Machine-learning estimates, not calculations

ML-r2SCAN gives the +1 state of Au atom at an interstitial site in zinc-blende InP a hopping barrier for long-range diffusion of 0.67 eV.
surrogate r2SCAN gives vacancy-assisted Hf on Zn sites (with V_Zn) in the 0 charge state in zinc-blende ZnSe a migration barrier of 1.61 eV.
estimated r2SCAN gives diffusing Ru interstitials, q = +3 in Al2O3 (θ-phase) an activation energy for migration of 1.23 eV.
ML-r2SCAN gives Bi atom at an interstitial site in the 0 charge state in HfO2 (monoclinic) a migration barrier of 1.95 eV.